Rough figures, taken from calculations and perturbed at random

A nearest-neighbor N_O–F_i pair in monoclinic ZrO2 (space group No. 14) was studied in approximate HSE06 (remark: N_O–F_i(+4) can rearrange into a lower defect; the host may rearrange around N_O–F_i(+4); N_O–F_i(+3) can rearrange into a lower defect; the host may rearrange around N_O–F_i(+3); N_O–F_i can rearrange into a lower defect), where its charge-state transition level (4+/3+) referenced to the VBM equals 1.02 eV.
A nearest-neighbor P_C–S_C pair in 4H-SiC was studied in approximate HSE06, where its binding energy of the complex (energy released on pairing) for P_C^1+ + S_C^0 → (P_C–S_C)^1+ equals -0.06 eV.
W on Hf's site next to a vacancy of O in monoclinic HfO2 (space group P21/c) was studied in approximate HSE06, where its charge-state transition level (4+/3+) referenced to the VBM equals 2.15 eV.
A vacancy of O next to a vacancy of Si in α-quartz SiO2 (space group P3221) was studied in approximate HSE06, where its binding energy of the complex (energy released on pairing) for V_O^0 + V_Si^1- → (V_O–V_Si)^1- equals 5.73 eV.
Pt on Si's site next to Sb on Si's site in diamond cubic Si (space group Fd-3m) was studied in approximate HSE06, where its charge-state transition level (0/1-) referenced to the VBM equals 0.71 eV.
Within approximate HSE06, Li on Al's site next to Mg on Al's site in wurtzite AlN (space group P63mc) is found to have a binding energy of the complex (energy released on pairing) for EF = Ev + Eg/2 of -1.2 eV.
Within approximate HSE06, Sn on In's site next to Sn on In's site in bixbyite In2O3 (space group Ia-3) is found to have a binding energy of the complex (energy released on pairing) for Sn_In^1+ + Sn_In^1+ → (Sn_In–Sn_In)^2+ of -0.22 eV.
Within approximate HSE06, a nearest-neighbor V_O–V_Y pair in cubic Y2O3 (remark: the host may rearrange around v_O–v_Y(+2)) is found to have a charge-state transition level (2+/1-) referenced to the VBM of 1.11 eV.
Within approximate HSE06, a nearest-neighbor Sc_Hf–W_Hf pair in ordered Hf0.5Zr0.5O2 (space group No. 7) (ordered alloy structure) is found to have a binding energy of the complex (energy released on pairing) for neutral pair from neutral constituents of 2.85 eV.
Within approximate r²SCAN, Y-vacancy-assisted migration of Y-site Zr in rhombohedral YOF (q = -2) (remark: In r2SCAN the search met a form with two or more host atoms on other elements' sites, 3.0 eV under the path's top) is found to have a ΔEm for migration in the (0 0 1) plane of 3.26 eV.
Within approximate HSE06, a nearest-neighbor Ga_Al–V_O pair in alpha-Al2O3 (space group No. 167) is found to have a charge-state transition level (0/1-) referenced to the VBM of 7.42 eV.
Within approximate HSE06, a V_In center in CuAu-I ordered In0.5Ga0.5As (ordered alloy structure) (remark: v_In can rearrange into a lower defect; at or just beyond a band edge in HSE06) is found to have a charge-state transition level (2-/3-) under the CBM of 0.28 eV.
A nearest-neighbor Mg_In–V_P pair in cubic InP (space group No. 216) was studied in approximate HSE06, where its charge-state transition level (2+/0) under the CBM equals 1.16 eV.
Within approximate HSE06, Mg on Cu's site next to Zn on Cu's site in Cu2O (space group Pn-3m) is found to have a binding energy of the complex (energy released on pairing) for Mg_Cu^1+ + Zn_Cu^1+ → (Mg_Cu–Zn_Cu)^2+ of -0.37 eV.
Li migration by the interstitial mechanism in GaAs (space group F-43m) (zinc-blende, charge +1) was studied in approximate r²SCAN, where its migration barrier in all three dimensions equals 0.7 eV.
Zr on Sc's site next to a vacancy of Sc in cubic Sc2O3 (space group Ia-3) was studied in approximate HSE06, where its binding energy of the complex (energy released on pairing) for neutral pair from neutral constituents equals 3.64 eV.
A nearest-neighbor Al_Zn–V_O pair in InGaZnO4 (space group No. 10) (ordered alloy structure) was studied in approximate HSE06, where its binding energy of the complex (energy released on pairing) for EF = Ev + Eg/2 equals -0.91 eV.
Within approximate HSE06, a nearest-neighbor V_O–V_O pair in rock-salt MgO is found to have a binding energy of the complex (energy released on pairing) for EF = Ev + Eg/2 of -0.15 eV.
Within approximate HSE06, a nearest-neighbor F_O–V_N pair in sinoite (Si2N2O) (remark: F_O–v_N(0) can rearrange into a lower defect; F_O–v_N can rearrange into a lower defect) is found to have a charge-state transition level (0/1-) referenced to the VBM of 4.26 eV.
A nearest-neighbor Al_La–Zr_La pair in hexagonal La2O3 (space group No. 164) was studied in approximate HSE06 (remark: the host may rearrange around Al_La–Zr_La(+2)), where its charge-state transition level (2+/1+) referenced to the VBM equals 0.42 eV.
A nearest-neighbor C_N–Ge_Si pair in β-Si3N4 was studied in approximate HSE06, where its binding energy of the complex (energy released on pairing) for C_N^1+ + Ge_Si^0 → (C_N–Ge_Si)^1+ equals 0.18 eV.
La on Zr's site next to a vacancy of O in ZrSiO4 (space group I41/amd) was studied in approximate HSE06, where its binding energy of the complex (energy released on pairing) for EF = Ev + Eg/2 equals 1.51 eV.
Within approximate HSE06, a nearest-neighbor Al_Ga–O_i pair in monoclinic Ga2O3 (remark: the host may rearrange around Al_Ga–O_i(+2)) is found to have a charge-state transition level (2+/1+) referenced to the VBM of 1.25 eV.
Within approximate HSE06, a nearest-neighbor Ca_Ga–Zn_Ga pair in wurtzite GaN (space group No. 186) is found to have a charge-state transition level (1-/2-) referenced to the VBM of 1.57 eV.
Within approximate HSE06, Zn_i diffusion in rutile GeO2 (q = +2) is found to have a barrier to migration in the [0 0 1] direction of 0.46 eV.
A nearest-neighbor V_O–V_O pair in hafnon (HfSiO4) was studied in approximate HSE06, where its binding energy of the complex (energy released on pairing) for V_O^0 + V_O^1+ → (V_O–V_O)^1+ equals 1.26 eV.